Approximate values: calculated results with some random noise added.

[approximate r2SCAN+rVV10 with HSE06 band edges] The valence-band offset (In4Se3 minus SrTiO3) for cubic SrTiO3(100) with an orthorhombic In4Se3(100) overlayer is 2.03 eV.
Density functional theory with approximate r2SCAN puts the activation energy for diffusion (Ea) for Al migration by the vacancy mechanism in Ir (Fm-3m, fcc, on Ir's site, paired with a vacancy of Ir) at about 4.18 eV.
Turning to an interfacial Ga_Ge or Ga_Si defect in the Ge/Si(110) heterostructure (1.59×10¹⁴ per cm²), the approximate r2SCAN transfer energy from bulk Si to bulk Ge amounts to about -0.5 eV.
[approximate HSE06] The energy to transfer the dopant from the Si0.5Ge0.5 interior to the interface for Mg replacing Ge or Si at the interface between Si0.5Ge0.5 and the Si(001) substrate (1.69×10¹⁴ per cm²) (remark: the alloy is an ordered stand-in) is about 0.09 eV.
Note on the Se-doped a-Ti0.50Si0.50/Si contact (sample 8, dopant on Si site 13 in the film, coordination 6 Ti + 1 Si): change in n-type Schottky barrier height with approximate r2SCAN (VASP, unrelaxed, k points: 2) is about -0.1 eV.
Evaluating the energy to transfer the dopant from the Al0.25Ga0.75As interior to the interface for oxygen substituted for arsenic at the interface of Al0.25Ga0.75As grown on GaAs(001) (1.56×10¹⁴ per cm²) with approximate HSE06 gives about 0.0 eV.
Estimated barrier height ΦBp for Ni3Cu on amorphous ZrO2 (remark: a learned potential made the glass; doubtful) (approximate r2SCAN with HSE06 band edges): about 3.8 eV.
Density functional theory with approximate HSE06 puts the trap depth Ec − Et (0/-2) for the Ge_Al–Ca_Al pair in alpha-aluminum(III) oxide (R-3c, rhombohedral) at about 1.97 eV.
As for the Sb-doped a-Ti0.50(Si,Ge)0.50/Si0.5Ge0.5 contact (wide-cell sample 6, dopant on Ge site 5 in plane 4, with 3 Ge and 1 Si neighbors), the bulk-to-site segregation energy with approximate HSE06 + spin-orbit coupling comes out at -0.6 eV.
Based on approximate r2SCAN, the 3D migration energy Em (upper bound) for As_i diffusion in rutile germanium(IV) oxide (charge state +5) is estimated at about 2.1 eV.
